Surrogate-model predictions

Within estimated r2SCAN+rVV10, CoAl(100) on a V2C(110) substrate is found to have an interface separation energy of 6 J m⁻².
Within estimated r2SCAN+rVV10, Ti3AlN(110) on a CoGe2(110) substrate is found to have an interface separation energy of 4.6 J m⁻².
Within estimated r2SCAN+rVV10, HfO2(001) (tetragonal zirconia type) covered by La(111) (remark: this method failed a lab check: a work of adhesion's change between two substrates) is found to have a work of interfacial separation per unit area of 1.8 J m⁻².
Au(110) on a Co2MnSn(111) substrate was studied in estimated r2SCAN+rVV10, where its interface separation energy equals 3.2 J m⁻².
Sr2Nb5O9(001) on a VB2(10-12) substrate was studied in estimated r2SCAN+rVV10, where its interface separation energy equals 2.9 J m⁻².
Within estimated r2SCAN+rVV10, Pm-3m Ca3PN(110) on Fm-3m Rb2PtCl6(100) is found to have an interface separation energy of 1 J m⁻².
Within estimated r2SCAN+rVV10, Fm-3m VN(100) on P63/mmc CrSb(0001) is found to have an interface separation energy of 2.2 J m⁻².
Within estimated r2SCAN+rVV10, calcite-type CaCO3(10−14) covered by Ag(001) (remark: this method failed a lab check: a work of adhesion's change between two substrates) is found to have a work of interfacial separation per unit area of 0.5 J m⁻².